Sc3ZnGe2 in P4/mmm by ML-r2SCAN => transverse speed of sound 2.95 km/s
MgGa2SnN4 in Pmn21 by ML-HSE06 => estimated band gap with SOC 2.58 eV
Mg2ScPd8Au in R-3c by ML-r2SCAN => interband part of Im ε(ω) at a photon energy of 3 eV 11.4
TlPb2PuI8 in P2/m by ML-r2SCAN+rVV10 shifted to the HSE06 gap => n(0) 2.15